Predictions of a model fitted to DFT for real and hypothetical materials:

ML-HSE run on BaVO3(001) surface (P-1), from the bulk band edges finished: ionization energy = 3.55 eV